Approximate values from a learned model for real and hypothetical materials (not first-principles results):

When NbNi4Rh (space group R-3, No. 148) is calculated with ML-r²SCAN, the phonon-limited resistivity at 300 K is 32.2 μΩ cm. We ran ML-r2SCAN+rVV10 on GeH4(C2HO4)(C2H2O4)·2H2O (space group P-1, No. 2) and found that its energy of formation is -1.02 eV/atom. When ThSn3 (space group Pm-3m, No. 221) is calculated with ML-r²SCAN, the plasma frequency is 7.40 eV. When the CaPdIn(10-10) surface (space group P-62m, No. 189) is calculated with ML-r2SCAN+rVV10, the work function is 3.24 eV. We ran ML-r2SCAN+U on the (011) surface of FeWO4 (space group Cmcm) and found that its ionization energy is 5.84 eV. When the KScGeS4(011) surface (space group P21, No. 4) is calculated with ML-r²SCAN, the surface energy is 0.28 J/m2. We ran ML-r²SCAN on a dilute Fe solute in Al (space group Im-3m) and found that its heat of solution from its element is -0.47 eV. When Na2CuF6 (space group P21/c, No. 14) is calculated with ML-r²SCAN, the hole mass is 21.7 m_e. We ran ML-r2SCAN+rVV10 on amorphous GeO2-doped SnO2 (16 mol% GeO2) (remark: a learned potential made the glass) and found that its formation energy is -1.71 eV/atom. When the Ir (111)/TaC (110) interface is calculated with ML-r2SCAN+rVV10 (remark: this method failed a lab check), the work of separation is 5.12 J/m². We ran ML-r2SCAN with HSE06's shift on amorphous Ge46Sb31Te23 (remark: a learned potential made the glass; this method failed a lab check) and found that its predicted Tauc gap is 0.27 eV. We ran ML-r2SCAN+U and HSE06 on CoFeAlO4 (space group Imma, No. 74) and found that its electronic permittivity is 4.25. We ran ML-r²SCAN on the O-terminated diamond (100)/PdSn3 interface and found that its interface energy is -1.68 J/m². When P63/mmc MoS2(0001) on F-43m NbRuSb(110), fit 3 is calculated with ML-r2SCAN+rVV10 with HSE06 band edges, the valence offset (film less substrate) is -0.37 eV. We ran ML-r²SCAN on the (100) surface of Ti7Al3B20 (space group Pmmm) and found that its work function is 4.68 eV. We ran ML-r2SCAN+U and HSE06 on CsFeP2O7 (space group P21/c) and found that its electronic permittivity is 2.89.